Machine-learning estimates, not calculations

* 4H-SiC, complex of one Ge atom in place of a host C atom and Sc at a site normally held by Si at nearest-neighbour separation: estimated HSE06 binding energy (positive if they attract) (Ge_C(0) + Sc_Si(-1) → Ge_C–Sc_Si(-1)) -0.27 eV
* monoclinic HfO2 (P21/c), B at a site normally held by Hf next to a single Li interstitial: ML-predicted HSE06 binding energy for B_Hf(-1) + Li_i(+1) → B_Hf–Li_i(0) 1.53 eV
* alpha-quartz GeO2 (P3121), nearest-neighbor pair of tellurium in place of one oxygen atom and iodine on the oxygen site: ML-predicted HSE06 complex binding energy for total charge +3 -0.24 eV
* α-GaN, Y on Ga's site next to interstitial Ni: ML-HSE06 energy gain upon Y_Ga(0) + Ni_i(+1) → Y_Ga–Ni_i(+1) 0.2 eV
* hexagonal La2O3, Sr at a site normally held by La with interstitial Fe as its nearest neighbour: ML-predicted HSE06 energy lowering upon pairing, Sr_La(-1) + Fe_i(+4) → Sr_La–Fe_i(+3) 0.9 eV
* silicon, Ga on the Si sublattice with one Se atom in place of a host Si atom as its nearest neighbour: surrogate HSE06 energy lowering upon pairing, Ga_Si(-1) + Se_Si(+2) → Ga_Si–Se_Si(+1) 1.41 eV
* α-Al2O3, complex of rhenium substituting for aluminum and silicon on the aluminum site: ML-predicted HSE06 binding energy with the Fermi level at mid-gap -0.29 eV
* monoclinic ZrO2, Cl on O's site next to interstitial Co: ML-HSE06 complex binding energy with E_F at mid-gap -0.1 eV
* cubic BN, substitutional Ta on the B site as a nearest neighbour of Si on the B sublattice: estimated HSE06 pair binding energy (Si_B(0) + Ta_B(-1) → Si_B–Ta_B(-1)) 1.97 eV
* β-Ga2O3, Co interstitial with the F_O substitutional defect as its nearest neighbour: estimated HSE06 binding energy (positive if they attract) (F_O(+1) + Co_i(+1) + 2 e⁻ → F_O–Co_i(0)) -0.27 eV
* α-Ge, vacancy on the Ge site paired with a N atom at an interstitial site: estimated HSE06 equilibrium binding energy at mid-gap 2.24 eV
* wurtzite ZnO, Nb on Zn's site next to interstitial H: estimated HSE06 Fermi-level-dependent binding energy at the conduction band's bottom -0.33 eV
* rutile TiO2 (P42/mnm), Ga on Ti's site next to interstitial C: ML-HSE06 equilibrium binding energy at mid-gap 0.68 eV